Surrogate-model predictions

## 4H-SiC, carbon-vacancy-assisted migration of carbon-site titanium, doubly negative
ML-r2SCAN results
migration barrier: 4.36 eV